Within ML-DFT (r2SCAN), YZn₃P₃ (Pnma, #62) is found to have a valence-band hole effective mass of 0.5 m_0.
Within ML-DFT (r2SCAN), Nd2Cd6Se9 (P-31m) is found to have a valence-band hole effective mass of 0.8 m_0.
Within ML-DFT (r2SCAN), Sr₅Mg₂CdP₆ (R3̄m, #166) is found to have a valence-band hole effective mass of 0.8 m_0.
Within ML-DFT (r2SCAN), Ca₄Mg₆Nb₅N₁₅ (P1̄, #2) is found to have a valence-band hole effective mass of 2.5 m_0.
Within ML-DFT (r2SCAN), BeScSiO₄(OH) (P2₁/c, #14) is found to have a valence-band hole effective mass of 4 m_0.
C₁₃H₈InN₃S₂ (C2, #5) was studied in ML-r²SCAN+rVV10, where its valence-band hole effective mass equals 6 m_0.
Within ML-r²SCAN+rVV10, averaged at 300 K, Cs₃OBr (Pm3̄m, #221) is found to have an average effective mass of holes of 1.4 m_0.
Sm3Fe5O12 (Ia-3d) was studied in ML-r²SCAN+U, where its valence-band hole effective mass equals 2.3 m_0.
TlYSe₂ (R3̄m, #166) was studied in ML-r²SCAN+rVV10, where its valence-band hole effective mass equals 0.28 m_0.
Within ML-r²SCAN+rVV10, RbKF2 (P63/mmc) is found to have a valence-band hole effective mass of 7 m_0.
C₁₄H₁₆N₄O₃ (P1̄, #2) was studied in ML-r²SCAN+rVV10, where its valence-band hole effective mass equals 10 m_0.
Rb₂KAu₃Sb₂ (R3̄m, #166) was studied in ML-r²SCAN+rVV10, where its valence-band hole effective mass equals 0.5 m_0.
Within ML-DFT (r2SCAN), CeSeF (P4/nmm) is found to have a valence-band hole effective mass of 6 m_0.
NaCuPO₄ (C2/c, #15) was studied in ML-DFT (r2SCAN), where its valence-band hole effective mass equals 7 m_0.
Within ML-r²SCAN+U, AuGaNiO4 (P4122) is found to have a valence-band hole effective mass of 4 m_0.
Within ML-r²SCAN+rVV10, K₄Pr₂Se₃S₄ (P2, #3) is found to have a valence-band hole effective mass of 1.1 m_0.
RbTmTl₂Os₂Br₁₆ (P1̄, #2) was studied in ML-r²SCAN+rVV10, where its valence-band hole effective mass equals 5 m_0.
Within ML-r²SCAN+rVV10, PbHgNpCl₆ (P3̄1c, #163) is found to have a valence-band hole effective mass of 2.4 m_0.
Within ML-r²SCAN+rVV10, C₈H₁₂MnN₂O₄S (Pmc2₁, #26) is found to have a valence-band hole effective mass of 14 m_0.
Mn₁₃Ge₂I₂₄ (P3̄, #147) was studied in ML-DFT (r2SCAN), where its valence-band hole effective mass equals 2.2 m_0.
NbVO₄F₂ (C2/m, #12) was studied in ML-DFT (r2SCAN), where its valence-band hole effective mass equals 3 m_0.
Ca₃Sn₂PbO₇ (Pmc2₁, #26) was studied in ML-DFT (r2SCAN), where its valence-band hole effective mass equals 1.0 m_0.
Within ML-r²SCAN+rVV10, C₉H₂₃N₃Co (P1̄, #2) is found to have a valence-band hole effective mass of 25 m_0.
Within ML-r²SCAN+rVV10, RbZnScSe₃ (Cmcm, #63) is found to have a valence-band hole effective mass of 0.6 m_0.